# Neural-network predictions for possibly hypothetical materials

Calculations on tetragonal TaNb2Pb (P4/nmm, tetragonal) with ML-r²SCAN yield a plasma frequency of 4.2 eV.
Calculations on tetragonal MgAl2GeN4 (001) (I-42m, tetragonal) (from the bulk band edges) with ML-HSE yield an ionization potential of 5.9 eV.
With ML-r2SCAN+rVV10, we obtain for monoclinic As5S6 (C2/m, monoclinic) a plasma frequency of 2.2 eV.
With ML-r2SCAN+rVV10, we obtain for rhombohedral Bi4Se3 (0001) grown on tetragonal Pr2O2Te (101) (remark: this method failed a lab check) a work of separation of 0.5 J/m².
With ML-GGA-PBEsol, we obtain for La4CoAg3 (P4/mmm) a formation energy of -0.2 eV per atom.
With ML-r2SCAN+rVV10, we obtain for CaZrO3 (001) covered by CuPd (110) (remark: this method failed a lab check) a work of separation of 1.3 J/m².
With ML-r2SCAN+rVV10, we obtain for LaPO4 (001) covered by Mo (110) (remark: this method failed a lab check) a work of separation of 1.1 J/m².
Calculations on orthorhombic Y6CdRh2O13 (010) (Cmc21, orthorhombic) (from the bulk band edges) with ML-HSE yield an ionization potential of 6.1 eV.
Calculations on TiPdGe/In2AsP (001) with ML-r²SCAN yield an interface energy of 0.5 J/m².
With ML-r2SCAN+rVV10, we obtain for monoclinic C2H7NO3S (P21/c, monoclinic) a predicted band gap of 6.5 eV.
With ML-r2SCAN+rVV10, we obtain for orthorhombic MgZnTe2 (Pmn21, orthorhombic) (evaluated at temperature T = 300 K) an isotopically pure lattice thermal conductivity of 11 W/(m K).
Calculations on hexagonal Hf5Zr10Sc3O18 (P63/mmc, hexagonal) with ML-r²SCAN yield a bulk modulus of 206 GPa.